| formula | space group | method | transverse contraction ratio |
|---|---|---|---|
| Mn$_{3}$As$_{2}$ | I4/mmm, #139 | ML-r2SCAN+rVV10 | 0.273 |